Learned estimates of DFT results for possibly hypothetical materials.

Calculations on Ti0.9B0.1O1.19N0.51 deposited on ML MoS2 with ML-r²SCAN with hybrid band edges (remark: a learned potential made the glass; this method failed a lab check) yield a conduction-band offset ΔE_c (Ti0.9B0.1O1.19N0.51 relative to MoS2) of 0.4 eV.